Estimated by a model fitted to DFT

{"formula": "Cu2O", "sg": "Pn-3m", "case": "Ar migration by the interstitial mechanism, cuprite, charge 0", "xc": "ML-estimated r²SCAN", "migration barrier [eV]": 0.25}
{"formula": "theta-aluminum(III) oxide", "case": "pair made of Si substituting for O and Si substituting for Al", "xc": "estimated HSE", "E_bind for E_F at the CBM (> 0 is attractive) [eV]": 1.58}
{"formula": "aluminium nitride", "case": "pair made of an Al vacancy and Mn substituting for Al", "xc": "ML-HSE", "remark": "shallow levels aren't counted", "trap level E_t − E_v (2+/+) [eV]": 0.55}
{"formula": "CoSi2", "sg": "Fm-3m", "case": "Zr migration by the vacancy mechanism, fluorite-type, on Si's site, paired with a vacancy of Si", "xc": "estimated r²SCAN", "migration barrier [eV]": 2.13}
{"formula": "hexagonal beryllium monoxide", "sg": "P6₃mc, No. 186", "case": "diffusion of interstitial Au, wurtzite, +1 charge state", "xc": "ML-HSE", "migration barrier [eV]": 0.73}
{"formula": "GeO2", "sg": "P42/mnm", "case": "N migration by the interstitial mechanism, rutile, charge 0", "xc": "ML-predicted r²SCAN", "migration barrier [eV]": 1.32}
{"formula": "3C-carborundum", "sg": "F4̄3m, No. 216", "case": "pair made of Ge substituting for Si and Al substituting for Si", "xc": "ML-HSE", "E_bind for Al(Si)⁻ + Ge(Si)⁰ → (Al(Si)-Ge(Si))⁻ (> 0 is attractive) [eV]": -0.07}
{"formula": "cubic yttrium sesquioxide", "sg": "Ia3̄, No. 206", "case": "pair made of Ti substituting for Y and Ga substituting for Y", "xc": "estimated HSE", "remark": "shallow levels aren't counted", "trap level E_t − E_v (2-/3-) [eV]": 5.49}